Surrogate-model predictions for materials that may not exist (not first-principles results):

1. cubic potassium chloride (KCl) [F4̄3m]: ML-r²SCAN incompressibility 15 GPa
2. RaBaPt [R3m], (11-20) surface: ML-r²SCAN+rVV10 γ_surf 0.4 J m⁻²
3. amorphous Hf₀.₅₃Li₀.₄₃Mg₀.₀₄Ox: ML-r²SCAN with HSE06's shift (remark: a learned potential made the glass; this method failed a lab check) predicted optical band gap (Tauc) 5.6 eV
4. triclinic C₂H₅CdN₃O₅S [P1̄]: ML-r²SCAN+rVV10 predicted VBM–CBM gap 5.0 eV
5. In₀.₃₇₅Ga₀.₆₂₅As₀.₀₆₂₅Sb₀.₉₃₇₅–InP heterointerface (substrate: InP(110)): ML-HSE06 with spin–orbit coupling (remark: this method failed a lab check) hole barrier from the first layer into the second layer 1.4 eV
6. (111) orthorhombic Co3 Pt1 Rh2 Sc1 Zr2 surface [Amm2]: ML-LDA γ_surf 2.4 J m⁻²
7. cubic Ac18 Bi6 Sb5 Se12 Sn3 [Pm3̄m]: ML-r²SCAN+rVV10 plasma frequency 2.0 eV
8. monoclinic Ge1 Mn1 Se4 [P2/m]: ML-HSE06 predicted VBM–CBM gap 0.0 eV
9. rhombohedral potassium platinum oxide (KPt₂O₃) [R3̄m]: ML-r²SCAN (remark: without LO-TO splitting) maximum zone-center phonon frequency (no LO-TO splitting) 604 cm⁻¹
10. interface between PdTe₂ and diamond (100): ML-r²SCAN with HSE06 band edges (remark: this method failed a lab check) Schottky barrier to the conduction band 4.1 eV
11. cubic strontium tin hydride (SrSnH₃) [Pm3̄m], (211) facet: ML-r²SCAN workfunction 3.2 eV
12. rhombohedral Ca1 Cd1 K3 P5 Zn4 [R3̄m], substitutional In on the Zn site (InZn), defect formation energy minimized over growth conditions: ML-r²SCAN with HSE06 band edges (remark: further charges may be stable) formation energy (EF = Eg/2) 0.6 eV